Rough figures, taken from calculations and perturbed at random.

For the Si₀.₉B₀.₁O₁.₉₅/1L WSe₂ insulator-semiconductor interface (remark: a learned potential made the glass; this method failed its lab check), the approximate r2SCAN with hybrid band edges conduction band discontinuity (Si₀.₉B₀.₁O₁.₉₅ minus WSe₂) is about 2.5 eV.
The value we adopt for the approximate r2SCAN+rVV10 with HSE06 band edges n-type SBH of Ag(111) deposited on Cu₂GeS₃(010) (remark: this method failed a lab check: a barrier's change between two metals on one substrate) is about 0.40 eV.
System: the Hf₀.₉Sc₀.₁O₁.₉₅/1L MoS₂ insulator-semiconductor interface (remark: a learned potential made the glass; this method failed its lab check); functional: approximate r2SCAN with hybrid band edges; conduction band discontinuity (Hf₀.₉Sc₀.₁O₁.₉₅ minus MoS₂): about 2.02 eV.
According to approximate r2SCAN+rVV10 with HSE06 band edges, the n-type SBH for Nb₂C(100) deposited on AgScSe₂(101̄2) (remark: this method failed a lab check: a barrier's change between two metals on one substrate) equals about 0.3 eV.
According to approximate r2SCAN+rVV10 with HSE06 band edges, the n-type SBH for Fm-3m DyH2(110) on F-43m ScPdSb(110) (remark: this method failed a lab check: a barrier's change between two metals on one substrate; 4f levels left out) equals 0.55 eV.
Our approximate r2SCAN with hybrid band edges estimate of the conduction band discontinuity (Hf₀.₆Mg₀.₄O₁.₆ minus WS₂) for the Hf₀.₆Mg₀.₄O₁.₆/1L WS₂ insulator-semiconductor interface (remark: a learned potential made the glass; this method failed its lab check) is about 2.74 eV.
